O18Rh3TeW2Y3 (Pm), Rh interstitial (Rh_i), at the allowed chemical potentials that minimize its formation energy
functional: ML-r2SCAN with HSE06 band edges
remark: further charges may be stable
ΔHf (EF = E_VBM + Eg/2): 3.12 eV

CoI2 (cobalt iodide) (R-3m)
functional: ML-r2SCAN+U+rVV10 and HSE06
low-frequency dielectric constant: 7.3

Ta2Se6I homobilayer
functional: ML-r2SCAN+rVV10
remark: this method failed a lab check
reversible work of separation per unit interface area: 0.303 J m-2

glassy Te-Se-Sn (27 at.% Se and 11 at.% Sn, balance Te)
functional: ML-r2SCAN+rVV10
remark: a learned potential made the glass
formation energy relative to the pure elements: 0.02 eV per atom